Values estimated by a neural network for possibly hypothetical materials:

| Crystal | Symmetry | Method | Reflectance (450 nm) [%] |
|---|---|---|---|
| Cr1 In1 S2 | R-3m | ML-r²SCAN | 39.1 |
| Ga1 Hf1 Pd1 | P-62c | ML-r²SCAN | 52.1 |